{"compound": "(1 0 0)-oriented orthorhombic Fe1 O6 Sc2 Y1 surface", "space_group": "Pna2_1, No. 33", "method": "ML-r2SCAN+U", "E_vac − E_VBM [eV]": 5.66}